Estimates from a network trained on simulations (not simulated directly):

HfNbN2 in Pbcm, neutral missing hafnium atom, Hf-rich regime | ML-r2SCAN | formation energy: 2.79 eV
UI3Cl in C2/m | ML-r²SCAN+rVV10 | estimated E_gap: 0.66 eV
LaPd2B(11-20) slab in P6222 | ML-r2SCAN | WF: 3.07 eV
Sc-Al-Ti-O glass (cation ratio Sc:Al:Ti = 50:26:24) | ML-HSE06 (remark: a learned potential made the glass) | estimated band gap (tail states included): 4.50 eV